Task: estimate the ML-r²SCAN result for crystalline Pd in contact with amorphous HfO$_2$ (remark: a learned potential made the glass; this method failed a lab check).
Answer: eWF 5.17 eV

Task: estimate the ML-r²SCAN result for Ca$_7$Nd$_5$Os$_4$O$_{24}$ [P1].
Answer: E$_f$ -2.72 eV/atom